Properties predicted by machine learning:

Task: estimate the ML-r2SCAN result for the (1 0 0) face of CaH₈Y₃ in Pm3̄m, no. 221.
Answer: vacuum work function 2.48 eV

Q: What does ML-r2SCAN give for crystalline Sc on amorphous Al2O3 with 2 O/nm² between them (remark: a learned potential made the glass; this method failed a lab check)?
A: The effective work function of the metal on the dielectric is 3.31 eV.

Q: What does ML-r2SCAN+rVV10 with HSE06 band edges give for rhombohedral BaTiO₃(112̄0) with an orthorhombic DyCl₃(010) overlayer (remark: 4f levels left out)?
A: The barrier height for holes going from DyCl₃ to BaTiO₃ is -1.05 eV.

Task: estimate the ML-HSE06 result for CeCsMnS₃ in Cmcm, no. 63.
Answer: predicted bandgap 2.60 eV

Q: What does ML-r2SCAN+rVV10 with HSE06 band edges give for RuAl(110) on SiC(11−20) (4H structure)?
A: The n-type Schottky barrier is 1.63 eV.

Task: estimate the ML-r2SCAN+rVV10 result for a cubic CoSi₂(111)/TiSi₂(010) [Fddd] stack (remark: this method failed a lab check).
Answer: work per unit area to separate the interface into two free surfaces 2.91 J/m2

Q: What does ML-r2SCAN give for InGaAs₂(001) contacted by Pd₅In₃?
A: The interfacial energy γ is 0.80 J/m2.

Task: estimate the ML-r2SCAN+rVV10 with HSE06 band edges result for a vanadium atom occupying a Sc lattice site in InS₃Sc in Cmc2₁, no. 36 (at the allowed chemical potentials that minimize its formation energy) (remark: further charges may be stable).
Answer: midgap formation energy 0.50 eV

Q: What does ML-r2SCAN+rVV10 with HSE06 band edges give for a Ge atom occupying a P lattice site in BaP₃ in C2/m, no. 12 (at the allowed chemical potentials that minimize its formation energy) (remark: further charges may be stable)?
A: The midgap formation energy is 0.77 eV.

Q: What does an ML model of the study of adsorption in HSE06+D4 (starting from r2SCAN+rVV10's structures) give for the (1 0 5) face of Co₅Sn₄Ta in P4/mmm, no. 123?
A: The E_ads(O) from HSE06+D4 is -1.48 eV.

Task: estimate the ML-r2SCAN+U result for the (0 1 0) face of AgFeSe₆Y₂ in P2₁/c, no. 14 (from the bulk band edges).
Answer: ionization energy 5.34 eV

Task: estimate the ML-r2SCAN+rVV10 with HSE06 band edges result for orthorhombic CaBr₂(010) with a cubic BP(110) overlayer.
Answer: barrier height for holes going from BP to CaBr₂ 2.17 eV

Task: estimate the ML-r2SCAN result for Al₇Mo₇V in P4/ncc, no. 130.
Answer: compression modulus 173 GPa

Task: estimate the ML-DD-RSH-CAM result for Te vacancy in KGaTe2O8 in C2/m (remark: further charges may be stable).
Answer: ε(0/1-) − Ev 3.79 eV

Q: What does ML-r2SCAN+U give for the Sn–Sc antisite pair in O₅Sc₂Sn in Cmcm, no. 63 (charge: 0)?
A: The defect formation energy E_form of a closely spaced antisite pair is 0.48 eV.

Task: estimate the ML-r2SCAN+rVV10 result for BaSr5S6 in C2/m.
Answer: electron effective mass m* 0.42 m0

Task: estimate the ML-r2SCAN+rVV10 with HSE06 band edges result for the Ir(001)/fluorite-type CaF₂(111) interface.
Answer: n-type Schottky barrier 4.60 eV

Q: What does ML-HSE06 give for Ba vacancy in BaGeTe2 in R3m (remark: further charges may be stable)?
A: The ε(0/1-) − Ev is 0.15 eV.

Task: estimate the ML model of a dielectric-dependent hybrid + spin-orbit coupling result for the PbTi₀.₂₅Ge₀.₇₅O₃/K₀.₅Na₀.₅NbO₃ heterojunction, coherently strained to (001)-oriented BaHf₀.₂₅Ti₀.₇₅O₃ (remark: this method failed a lab check).
Answer: barrier height for electrons going from PbTi₀.₂₅Ge₀.₇₅O₃ to K₀.₅Na₀.₅NbO₃ -0.29 eV

Q: What does ML-r2SCAN give for VB4 in P4/mbm?
A: The ρ(300 K) is 24.5 μΩ·cm.

Task: estimate the ML-r2SCAN+rVV10 result for the (1 1 0) face of BeLiP in F4̄3m, no. 216 (from the bulk band edges).
Answer: ionization energy 4.33 eV

Task: estimate the ML-r2SCAN result for the (100) surface of LiGaO2 in P41212.
Answer: ionization energy 6.20 eV

Task: estimate the ML-HSE06 + spin-orbit coupling result for In0.1875Al0.25Ga0.5625P/Al0.125Ga0.875P on AlP(001) (remark: this method failed a lab check).
Answer: barrier height for holes going from In₀.₁₈₇₅Al₀.₂₅Ga₀.₅₆₂₅P to Al₀.₁₂₅Ga₀.₈₇₅P -0.01 eV

Q: What does ML-r2SCAN+rVV10 with HSE06 band edges give for the In(101)/scheelite-type SrMoO₄(001) interface?
A: The n-type Schottky barrier is 0.75 eV.

Q: What does ML-r2SCAN+rVV10 give for CaCo in R3̄m, no. 166?
A: The compression modulus is 33.9 GPa.

Q: What does ML-r2SCAN give for a-Si₀.₅₄Sr₀.₂₇Sc₀.₁₁Mg₀.₀₈O₁.₅₉₅ (remark: a learned potential made the glass)?
A: The predicted band gap (tail states included) is 4.43 eV.

Q: What does ML-r2SCAN give for Au₂Be₂La₂MoSi₂Sr₂ in R3̄m, no. 166?
A: The plasma energy ħω_p is 2.36 eV.

Task: estimate the ML-r2SCAN result for PRh₃Sr₃ in P3m1, no. 156.
Answer: plasma energy ħω_p 2.68 eV

Task: estimate the ML-RPBE result for the (1 1 0) face of B₂Co₅Ge₂Mn in P4/mbm, no. 127.
Answer: RPBE ΔE_ads(*C) 1.85 eV

Task: estimate the ML-r2SCAN result for Cs4SrZn in P4/mmm.
Answer: E_f 0.01 eV atom⁻¹

Q: What does ML-r2SCAN give for Ca₃Y₁₀Zn₃ in P6̄2m, no. 189?
A: The plasma energy ħω_p is 1.40 eV.

Q: What does ML-r2SCAN give for the (210) surface of TaCdNi6HgIr2 in Pnma?
A: The E_ads(H) from r2SCAN is -0.79 eV.